A fitted model's guesses for possibly hypothetical materials.

Task: estimate the ML model of a dielectric-dependent hybrid + SOC result for LaScO3/BiLuO3 on LaInO3(001) (remark: this method failed a lab check).
Answer: hole barrier from the first layer into the second -0.96 eV

Q: What does an ML model of a dielectric-dependent hybrid + SOC give for the interface of β-Al0.5In0.25Ga1.25O3 with β-(InxGa1−x)2O3 (x = 0.25) on a (−201) β-Al0.5Ga1.5O3 substrate (remark: this method failed a lab check)?
A: The hole barrier from the first layer into the second is -0.17 eV.

Task: estimate the ML model of a dielectric-dependent hybrid + SOC result for the interface of β-AlInxGa1−xO3 (x = 0.25) with β-Ga2O3 on a (010) β-Al0.75In0.5Ga0.75O3 substrate (remark: this method failed a lab check).
Answer: hole barrier from the first layer into the second -0.10 eV

Q: What does an ML model of a dielectric-dependent hybrid + SOC give for LaScO3/Ca0.5Pb0.5Sn0.25Ti0.75O3 on BaTiO3(001) (remark: this method failed a lab check)?
A: The hole barrier from the first layer into the second is -1.11 eV.

Q: What does an ML model of a dielectric-dependent hybrid + SOC give for the interface of PbZrO3 with BaHfxTi1−xO3 (x = 0.25) on a (001) PbSnO3 substrate (remark: this method failed a lab check)?
A: The hole barrier from the first layer into the second is 0.77 eV.

Q: What does an ML model of a dielectric-dependent hybrid + SOC give for the interface of β-(AlxGa1−x)2O3 (x = 0.625) with β-Ga2O3 on a (−201) β-Ga2O3 substrate (remark: this method failed a lab check)?
A: The hole barrier from the first layer into the second is -0.26 eV.

Task: estimate the ML model of a dielectric-dependent hybrid + SOC result for LaInO3/KTaO3 on Ba0.5Sr0.5HfO3(001) (remark: this method failed a lab check).
Answer: hole barrier from the first layer into the second -0.05 eV

Task: estimate the ML model of a dielectric-dependent hybrid + SOC result for the interface of K0.5Ag0.5Nb0.75Sb0.25O3 with PbSnO3 on a (001) K0.5Ag0.5Nb0.75Sb0.25O3 substrate (remark: this method failed a lab check).
Answer: hole barrier from the first layer into the second -0.42 eV